amorphous Al62Si25P13 oxide
functional: ML-r²SCAN+rVV10
remark: a learned potential made the glass
density: 2.73 g/cm³

Ti92Al8 glass
functional: ML-DFT-r2SCAN
remark: a learned potential made the glass
density: 4.46 g/cm³

SiO2-Al2O3-B2O3 glass (molar ratio 73.4:22.2:4.4)
functional: ML-r²SCAN+rVV10
remark: a learned potential made the glass
density: 2.39 g/cm³

amorphous In13Ge17Se44Te26
functional: ML-r²SCAN+rVV10
remark: a learned potential made the glass
density: 5.04 g/cm³

Ge37Se26Te22Mo15 glass
functional: ML-r²SCAN+rVV10
remark: a learned potential made the glass
density: 5.33 g/cm³

amorphous As9Sb6Se85
functional: ML-r²SCAN+rVV10
remark: a learned potential made the glass
density: 4.40 g/cm³

amorphous GeGaOxNy (Ge:Ga = 87:13, O:N = 42:58)
functional: ML-r²SCAN+rVV10
remark: a learned potential made the glass
density: 4.71 g/cm³

Nb2O5-Ta2O5 glass (33 mol% Ta2O5, balance Nb2O5)
functional: ML-r²SCAN+rVV10
remark: a learned potential made the glass
density: 5.15 g/cm³

Co74Zr21Cr5 glass
functional: ML-DFT-r2SCAN
remark: a learned potential made the glass
density: 8.17 g/cm³

Ta2O5-TiO2-SiO2 glass (18.5 mol% TiO2 and 13.4 mol% SiO2, balance Ta2O5)
functional: ML-r²SCAN+rVV10
remark: a learned potential made the glass
density: 6.77 g/cm³

In2O3-Bi2O3-SnO2-HfO2 glass (molar ratio 30.8:23.1:24.6:21.5)
functional: ML-r²SCAN+rVV10
remark: a learned potential made the glass
density: 7.73 g/cm³

Si0.73Al0.14B0.13O0.89N0.65 glass
functional: ML-r²SCAN+rVV10
remark: a learned potential made the glass
density: 2.62 g/cm³

Ta2O5-Ga2O3 glass (molar ratio 59:41)
functional: ML-r²SCAN+rVV10
remark: a learned potential made the glass
density: 6.67 g/cm³

amorphous Pb73Mo27 oxide
functional: ML-r²SCAN+rVV10
remark: a learned potential made the glass
density: 7.46 g/cm³

Te44Se24As23Ba9 glass
functional: ML-r²SCAN+rVV10
remark: a learned potential made the glass
density: 5.23 g/cm³

Se49S32Ge19 glass
functional: ML-r²SCAN+rVV10
remark: a learned potential made the glass
density: 3.50 g/cm³

SiO2-K2O-P2O5-Na2O glass (molar ratio 69.3:20.3:6.5:3.9)
functional: ML-r²SCAN+rVV10
remark: a learned potential made the glass
density: 2.30 g/cm³

amorphous As57Zr43 oxide
functional: ML-r²SCAN+rVV10
remark: a learned potential made the glass
density: 4.55 g/cm³

As37Ge35Bi28 glass
functional: ML-r²SCAN+rVV10
remark: a learned potential made the glass
density: 6.23 g/cm³

Nb2O5-Al2O3-ZrO2 glass (molar ratio 50.4:23.5:26.1)
functional: ML-r²SCAN+rVV10
remark: a learned potential made the glass
density: 4.34 g/cm³

Ti49Ta44Ni7 glass
functional: ML-DFT-r2SCAN
remark: a learned potential made the glass
density: 10.31 g/cm³

Co59Si31W10 glass
functional: ML-DFT-r2SCAN
remark: a learned potential made the glass
density: 9.00 g/cm³

amorphous Al32Na32Fe20B16 oxide
functional: ML-r²SCAN+rVV10
remark: a learned potential made the glass
density: 2.90 g/cm³

amorphous Zr63Fe27B10
functional: ML-DFT-r2SCAN
remark: a learned potential made the glass
density: 6.70 g/cm³

Ta2O5-TiO2-WO3-Bi2O3 glass (molar ratio 61.2:21.5:13.2:4.1)
functional: ML-r²SCAN+rVV10
remark: a learned potential made the glass
density: 7.05 g/cm³

amorphous Al55Si40Y5 oxide
functional: ML-r²SCAN+rVV10
remark: a learned potential made the glass
density: 2.86 g/cm³

WO3-MgO glass (molar ratio 58:42)
functional: ML-r²SCAN+rVV10
remark: a learned potential made the glass
density: 5.41 g/cm³

Fe57B35Mg8 glass
functional: ML-DFT-r2SCAN
remark: a learned potential made the glass
density: 6.26 g/cm³

In2O3-SnO2-Nb2O5 glass (molar ratio 31.7:59.2:9.2)
functional: ML-r²SCAN+rVV10
remark: a learned potential made the glass
density: 6.47 g/cm³

B2O3-SiO2-Na2O glass (molar ratio 32.8:47.3:19.8)
functional: ML-r²SCAN+rVV10
remark: a learned potential made the glass
density: 2.16 g/cm³

Hf0.74Si0.19Al0.07O0.79N0.79 glass
functional: ML-r²SCAN+rVV10
remark: a learned potential made the glass
density: 8.48 g/cm³

amorphous Al56Si32N12 oxide
functional: ML-r²SCAN+rVV10
remark: a learned potential made the glass
density: 2.87 g/cm³